Estimates, from a fitted model

For each compound: ML-estimated second-order elastic constant C44 [GPa]; ML-estimated total thermal conductivity [W/(cm K)]; ML-estimated Debye temperature [kelvin]
MgN2, 16.0 0.14 573
Sr₄HfGe₃, 26.5 0.014 232
Er₂RuAl₄Ge₂, 51 0.17 338
Fe₀.₅₃Ni₀.₄₇, 115 1.4 420
Cu₀.₈₅Au₀.₁₅, 66 2.3 302
HoNi2Fe2C, 52 0.10 335
L12-ordered NiPd₃, 94 0.8 312
phosphorus pentachloride, 4.28 0.012 160
Y2BiTaO7, 68 0.012 401
KNbTe₃, 10.5 0.009 145
Mg₅Pt₃, 34.9 0.66 276
Fe₀.₄₈Ni₀.₅₂, 116 1.4 433
F22N4Se5, 5.8 0.008 166
GdAl₂Rh₂C, 58 0.12 342
Ag₀.₉₅Au₀.₀₅, 46.2 3.3 224
Fe₀.₅₇Mn₀.₄₃, 140 0.14 426
GeN, 53 0.51 433
Li₂Mo₃As₉, 54 0.052 347
NbVW, 59 0.50 324
Zn₂.₂Cd₀.₈P₂, 28.1 0.021 289
NdGa3, 43.6 0.25 280
cubic perovskite rubidium strontium fluoride, 16.0 0.023 296
Ni0.25Fe0.75F2, 39.0 0.034 424
CsBaF3, 13.8 0.015 220